{"formula": "a-Nb0.59Zr0.27La0.14O2.23", "xc": "ML-r²SCAN with HSE06's shift", "remark": "a learned potential made the glass; this method failed a lab check", "estimated Tauc gap [eV]": 4.35}